Estimated by a model fitted to DFT

surrogate HSE06 predicts that the Sn(Si)–Pd(C) center in 4H-carborundum [#186] has a binding energy of the complex for (Pd(C)-Sn(Si))^+1 from Pd(C)^+1 + Sn(Si)^0 (> 0 is attractive) of 0.22 eV.
surrogate HSE06 gives the Sc(Ga)–Ca(Ga) center in wurtzite gallium mononitride a binding energy of the complex for EF at the VBM (> 0 is attractive) of 0.07 eV.
estimated HSE06 predicts that the Co(i)–Si(O) center in beta-gallium sesquioxide has a binding energy of the complex for (Si(O)-Co(i))^+4 from Si(O)^+2 + Co(i)^+2 (> 0 is attractive) of -0.8 eV.
ML-predicted HSE06 gives the Ni(i)–P(Ga) center in zinc-blende gallium monoarsenide a binding energy of the complex for (P(Ga)-Ni(i))^+2 from P(Ga)^+2 + Ni(i)^0 (> 0 is attractive) of 0.15 eV.
estimated HSE06 gives the Si(Zr)–Se(O) center in monoclinic zirconium(IV) oxide [#14] a binding energy of the complex for neutral pair from neutral constituents (> 0 is attractive) of 1.48 eV.
surrogate HSE06 gives Si on Hf's site next to interstitial K in HfO2 [Pca21] a binding energy of the complex for (Si(Hf)-K(i))^-1 from Si(Hf)^-2 + K(i)^+1 (> 0 is attractive) of 1.19 eV.
surrogate HSE06 gives the Sr(W)–Ca(W) center in 2H-tungsten(IV) selenide a binding energy of the complex for (Ca(W)-Sr(W))^-2 from Ca(W)^-1 + Sr(W)^-1 (> 0 is attractive) of 1.19 eV.
ML-estimated HSE06 predicts that the Li(i)–Cd(Zn) center in B4 zinc monoxide has a binding energy of the complex for neutral pair from neutral constituents (> 0 is attractive) of 0.11 eV.
estimated HSE06 predicts that F on O's site next to interstitial Fe in InGaZnO4 [P2/m] (an ordered alloy) has a binding energy of the complex for (F(O)-Fe(i))^+2 from F(O)^+1 + Fe(i)^+1 (> 0 is attractive) of -0.31 eV.
ML-HSE06 predicts that the Sb(C)–S(C) center in cubic diamond (carbon) has a binding energy of the complex for (S(C)-Sb(C))^+3 from S(C)^+2 + Sb(C)^+1 (> 0 is attractive) of -3.34 eV.
estimated HSE06 gives the Ni(Ge)–Hf(Ge) center in quartz-type germanium(IV) oxide a binding energy of the complex for Fermi level at the host's own trapped hole's level (> 0 is attractive) of 0.32 eV.
ML-predicted HSE06 predicts that the Sr(Zr)–S(O) center in HfZrO4 (hafnium zirconate) [#7] (alloy with ordered site occupancy) has a binding energy of the complex for (S(O)-Sr(Zr))^0 from S(O)^+2 + Sr(Zr)^-2 (> 0 is attractive) of 1.26 eV.
ML-estimated HSE06 gives the Te(Si)–Ag(Si) center in diamond cubic elemental silicon [#227] a binding energy of the complex for (Ag(Si)-Te(Si))^0 from Ag(Si)^-1 + Te(Si)^+1 (> 0 is attractive) of 2.06 eV.
ML-predicted HSE06 predicts that the Y(Ge)–Ga(Ge) center in diamond-cubic germanium [#227] has a binding energy of the complex for neutral pair from neutral constituents (> 0 is attractive) of 0.1 eV.
surrogate HSE06 predicts that the V(In)–C(O) center in c-diindium trioxide has a binding energy of the complex for neutral pair from neutral constituents (> 0 is attractive) of 6.47 eV.
ML-predicted HSE06 predicts that the Re(Al)–F(O) center in alpha-aluminum(III) oxide has a binding energy of the complex for (F(O)-Re(Al))^+2 from F(O)^+1 + Re(Al)^+1 (> 0 is attractive) of -0.4 eV.
estimated HSE06 predicts that the Sn(Mg)–La(Mg) center in MgO (magnesium monoxide) [#225] has a binding energy of the complex for (La(Mg)-Sn(Mg))^0 from La(Mg)^+1 + Sn(Mg)^-1 (> 0 is attractive) of 0.67 eV.
surrogate HSE06 gives the La(Mo)–Cl(S) center in 2H-moly disulfide [#194] a binding energy of the complex for neutral pair from neutral constituents (> 0 is attractive) of 1.62 eV.
surrogate HSE06 predicts that interstitial Li next to interstitial N in wurtzite AlN [P63mc] has a binding energy of the complex for (Li(i)-N(i))^-2 from Li(i)^+1 + N(i)^-3 (> 0 is attractive) of 2.64 eV.
estimated HSE06 gives C on S's site next to interstitial Co in 2H-WS2 [P63/mmc] a binding energy of the complex for (C(S)-Co(i))^-1 from C(S)^-1 + Co(i)^0 (> 0 is attractive) of 1.54 eV.
ML-HSE06 predicts that the Li(i)–V(N) center in cubic boron nitride has a binding energy of the complex for (V(N)-Li(i))^-2 from V(N)^-1 + Li(i)^-1 (> 0 is attractive) of 4.12 eV.
ML-HSE06 gives the V(Si)–Be(Si) center in beta-trisilicon tetranitride [#176] a binding energy of the complex for (Be(Si)-V(Si))^0 from Be(Si)^0 + V(Si)^0 (> 0 is attractive) of 1.79 eV.
ML-HSE06 predicts that the Fe(i)–Nb(Si) center in α-quartz silicon(IV) oxide [#154] has a binding energy of the complex for (Nb(Si)-Fe(i))^0 from Nb(Si)^0 + Fe(i)^0 (> 0 is attractive) of 0.87 eV.
estimated HSE06 gives C on La's site next to a vacancy of O in rhombohedral LaAlO3 [R-3c] a binding energy of the complex for (C(La)-V(O))^-4 from C(La)^-4 + V(O)^0 (> 0 is attractive) of 1.15 eV.